These calculated values have been blurred a little, so none is exact.

The table lists the approximate DFT (r2SCAN) energy barrier for three-dimensional migration for Ca-vacancy-assisted migration of Ca-site Ni in fluorite-type CaF2 (2- charge state, unpaired electrons: 2) as 1.3 eV.
Q: What is the approximate hybrid DFT (HSE06) metastable double donor level (+/2+) below Ec for the F-F pair (FO–FO) in zircon-type ZrSiO4? A: 1.3 eV.
Estimated conduction band offset ΔEc (positive if lower in ZrNBr) for a BiOCl/ZrNBr van der Waals heterostructure (approximate r2SCAN+rVV10 with HSE06 band edges): -0.5 eV.
Density functional theory with approximate DFT (r2SCAN) puts the double acceptor level (2-/-) above Ev for the Ga-Li pair (GaAl–LiAl) in wurtzite AlN (P63mc) at 1.53 eV.
The double donor level (+/2+) above Ev that approximate PBE0 assigns to N on O's site in theta-Al2O3 (C2/m) is 1.49 eV.
Approximate hybrid DFT (HSE06) | the Ga-In pair (GaZn–InZn) in wurtzite ZnO (P63mc) | binding energy Eb (isolated defects minus complex) for neutral defects | 0.13 eV
This section concerns Te-vacancy-assisted migration of Te-site Cl in zinc-blende CdTe (3+ charge state) (remark: The guest and the vacancy have formal charges of one sign, so they may repel, and be kept together only by the definition; The lowest form's or the saddle's largest moves, in the smaller cell and then in HSE06, add up to over 0.8 Å, so HSE06's value is less sure), whose peak energy of the highest guest-atom jump in approximate DFT (r2SCAN) is 0.3 eV.
